Surrogate-model predictions

surrogate HSE06 run on Hf0.5Zr0.5O2 in hafnia's polar orthorhombic form, with Hf and Zr in alternate (001) planes, nearest-neighbour configuration of substitutional Zn on the Hf site and a single Fe atom replacing Zr finished: energy gain upon Fe_Zr(-1) + Zn_Hf(-2) → Fe_Zr–Zn_Hf(-3) = -0.1 eV
ML-HSE06 run on cubic diamond (C), Au_C-Co_i complex finished: binding energy (positive if they attract) (Au_C(-2) + Co_i(0) → Au_C–Co_i(-2)) = 4.03 eV
surrogate HSE06 run on 3C-SiC, one Cl atom in place of a host C atom and Sb at a site normally held by Si on neighbouring sites finished: complex binding energy for total charge +1 = 0.42 eV
ML-estimated HSE06 hybrid DFT run on diamond cubic Si, complex of an As substitutional and a vanadium interstitial defect finished: complex binding energy (positive if bound) for neutral defects = 0.49 eV
ML-HSE06 run on monoclinic HfO2 [P21/c], S-on-O substitution and the Na_i defect on neighbouring sites finished: binding energy in the neutral charge state = 0.34 eV
surrogate HSE06 run on InGaZnO4 [P2/m], Sc at a site normally held by In and Hf occupying one Zn site on neighbouring sites, an ordered alloy finished: binding energy of the complex formed via Hf_Zn(+2) + Sc_In(0) → Hf_Zn–Sc_In(+2) = 0.14 eV
ML-predicted HSE06 run on monoclinic Ga2O3, Ba_Ga-C_Ga complex finished: binding energy (positive if they attract) (Ba_Ga(0) + C_Ga(+1) → Ba_Ga–C_Ga(+1)) = 1.39 eV
estimated HSE06 run on θ-Al2O3, F_i-O_i complex finished: binding energy (Fermi level at mid-gap) = 0.6 eV
ML-predicted HSE06 run on β-Si3N4 [P63/m], Al substituting for Si next to the Be-on-Si substitution finished: defect-pair binding energy for Al_Si(0) + Be_Si(-1) → Al_Si–Be_Si(-1) = 0.59 eV
ML-HSE06 run on zinc-blende GaAs [F-43m], complex of F in place of one As atom and a Cu atom at an interstitial site finished: binding energy at E_F = mid-gap = 0.67 eV
ML-HSE06 run on wurtzite GaN, extra Cr atom between lattice sites in the first coordination shell of interstitial Li finished: binding energy at E_F = the valence band's top = -1.13 eV
ML-HSE06 run on baddeleyite (ZrO2), W on Zr's site next to interstitial Na finished: binding energy (positive if they attract) (W_Zr(0) + Na_i(+1) → W_Zr–Na_i(+1)) = 0.19 eV
ML-HSE06 run on tungstenite (WS2) [P63/mmc], In at a site normally held by W next to Sc occupying one W site finished: fixed-charge binding energy for In_W(-1) + Sc_W(-1) + h⁺ → In_W–Sc_W(-1) = -0.04 eV
ML-predicted HSE06 run on anatase TiO2, single Na atom replacing Ti with Mg substituting for Ti as its nearest neighbour finished: energy lowering upon pairing, Mg_Ti(-2) + Na_Ti(-1) → Mg_Ti–Na_Ti(-3) = 0.2 eV
ML-HSE06 run on zinc-blende ZnSe, Sn at a Zn site paired with a Ta_Zn substitution finished: binding energy, neutral complex from neutral partners = 0.31 eV
ML-HSE06 run on wurtzite AlN, Fe-on-Al substitution immediately neighbouring the V_N defect finished: pair binding energy (Fe_Al(-1) + v_N(+1) → Fe_Al–v_N(0)) = 1.77 eV